Task: estimate the ML-r²SCAN result for KCa2AtO6 (space group #146) (at T = 300 K).
Answer: k_L (no isotope scattering) 3.23 W/m-K

Task: estimate the ML-r²SCAN result for Ca2Sn3O8 (space group #31).
Answer: average LTC at 300 K excluding isotope scattering, from r2SCAN Boltzmann transport calculations 7.4 W/m-K

Q: What does ML-r²SCAN give for Li3BaHoO4 (space group Pc) (temperature: 300)?
A: The average LTC at 300 K excluding isotope scattering, from r2SCAN Boltzmann transport calculations is 1.91 W/m-K.

Task: estimate the ML-r²SCAN+rVV10 result for LiCuF4 (space group C2/c).
Answer: average LTC at 300 K excluding isotope scattering, from r2SCAN Boltzmann transport calculations 2.67 W/m-K

Q: What does ML-r²SCAN give for GaAl(LuO3)2 (space group #148) (at T = 300 K)?
A: The k_L (no isotope scattering) is 4.8 W/m-K.

Q: What does ML-r²SCAN give for Hg3ZnS4 (space group P-43m) (at 300 K)?
A: The k_L (no isotope scattering) is 0.66 W/m-K.

Task: estimate the ML-r²SCAN result for HfIn4Ge3O14 (space group #82) (at T = 300 K).
Answer: k_L (no isotope scattering) 1.80 W/m-K

Q: What does ML-r²SCAN+rVV10 give for Cu3ZrO4 (space group #15) (temperature: 300)?
A: The average LTC at 300 K excluding isotope scattering, from r2SCAN Boltzmann transport calculations is 5.2 W/m-K.